Learned estimates of DFT results for materials that may not exist:

Within ML-r2SCAN+rVV10, against HSE06's band edges, interstitial H in Y$_{2}$CaTe$_{4}$ (space group P2/m, monoclinic) is found to have a deepest defect level measured from the nearest band edge of 0.369 eV.
Within ML-r2SCAN, against HSE06's band edges, As at the Se position in Cu$_{3}$POSe$_{3}$ (space group Cm, monoclinic) is found to have a deepest defect level measured from the nearest band edge of 0.282 eV.
Na at the Pb position in lead(II) chromate (space group I4$_{1}$/amd, tetragonal) was studied in ML-r2SCAN, against HSE06's band edges, where its deepest defect level measured from the nearest band edge equals 0.431 eV.
Li at the Sr position in SrO$_{3}$ (space group Aea2, orthorhombic) was studied in ML-r2SCAN, against HSE06's band edges, where its deepest defect level measured from the nearest band edge equals 1.55 eV.
Within ML-r2SCAN, against HSE06's band edges, Be at the Al position in SnAlAgSe$_{4}$ (space group I-4, tetragonal) is found to have a deepest defect level measured from the nearest band edge of 0.395 eV.
Interstitial H in chalcopyrite silver gallium ditelluride was studied in ML-r2SCAN+rVV10, against HSE06's band edges, where its deepest defect level measured from the nearest band edge equals 0.484 eV.
Within ML-r2SCAN, against HSE06's band edges, Pd at the Ce position in Ga$_{2}$CeAs$_{2}$P (space group R-3c, rhombohedral) is found to have a deepest defect level measured from the nearest band edge of 0.274 eV.
Fe at the Mg position in magnesium titanium trioxide (space group R-3, rhombohedral) was studied in ML-r2SCAN, against HSE06's band edges, where its deepest defect level measured from the nearest band edge equals 1.83 eV.
Within ML-r2SCAN+rVV10, against HSE06's band edges, interstitial Ag in MgCdGe2As4 (space group I-4) is found to have a deepest defect level measured from the nearest band edge of 0.145 eV.
Within ML-r2SCAN, against HSE06's band edges, Pt on Cu's site in Cu2ZnSiSe4 (space group Pmn21) is found to have a deepest defect level measured from the nearest band edge of 0.67 eV.
Within ML-r2SCAN, against HSE06's band edges, interstitial Cl in B$_{7}$AsP$_{6}$ (space group C2, monoclinic) is found to have a deepest defect level measured from the nearest band edge of 0.63 eV.
Ga at the Sn position in Sn$_{3}$GeO$_{5}$ (space group P2$_{1}$, monoclinic) was studied in ML-r2SCAN, against HSE06's band edges, where its deepest defect level measured from the nearest band edge equals 0.88 eV.
Within ML-r2SCAN, against HSE06's band edges, Sc at the Ti position in Ti$_{2}$Ra$_{3}$O$_{7}$ (space group Cmc2$_{1}$, orthorhombic) is found to have a deepest defect level measured from the nearest band edge of 0.66 eV.
Interstitial Cu in ZrBa$_{2}$O$_{4}$ (space group I4/mmm, tetragonal) was studied in ML-r2SCAN, against HSE06's band edges, where its deepest defect level measured from the nearest band edge equals 1.47 eV.
Within ML-r2SCAN, against HSE06's band edges, interstitial H in Zn$_{2}$Mg$_{5}$O$_{7}$ (space group C2/m, monoclinic) is found to have a deepest defect level measured from the nearest band edge of 0.67 eV.
Co at the Ge position in ordered Ge$_{0.1875}$Si$_{0.8125}$ (space group P1, triclinic) was studied in ML-r2SCAN, against HSE06's band edges, where its deepest defect level measured from the nearest band edge equals 0.445 eV.
Within ML-r2SCAN, against HSE06's band edges, Cr at the Cu position in Cu$_{2}$GeTeS$_{2}$ (space group Imm2, orthorhombic) is found to have a deepest defect level measured from the nearest band edge of 0.311 eV.
Interstitial Cu in beta-HfB$_{2}$O$_{5}$ was studied in ML-r2SCAN, against HSE06's band edges, where its deepest defect level measured from the nearest band edge equals 2.15 eV.
Interstitial H in La$_{3}$ScO$_{6}$ (space group Cm, monoclinic) was studied in ML-r2SCAN, against HSE06's band edges, where its deepest defect level measured from the nearest band edge equals 1.89 eV.
Sn at the Te position in ordered Cd$_{0.5}$Zn$_{0.5}$Te (space group P4$_{1}$2$_{1}$2, tetragonal) was studied in ML-r2SCAN+rVV10, against HSE06's band edges, where its deepest defect level measured from the nearest band edge equals 0.87 eV.
Within ML-r2SCAN, against HSE06's band edges, Cr at the Al position in ordered Ga$_{0.25}$Al$_{0.75}$P (space group P-43m, cubic) is found to have a deepest defect level measured from the nearest band edge of 0.89 eV.
Within ML-r2SCAN+rVV10, against HSE06's band edges, Te at the Br position in AgCs$_{2}$Br$_{3}$ (space group Cmc2$_{1}$, orthorhombic) is found to have a deepest defect level measured from the nearest band edge of 1.70 eV.
Within ML-r2SCAN+rVV10, against HSE06's band edges, interstitial H in Sn$_{2}$TeI$_{2}$ (space group Pnma, orthorhombic) is found to have a deepest defect level measured from the nearest band edge of 0.54 eV.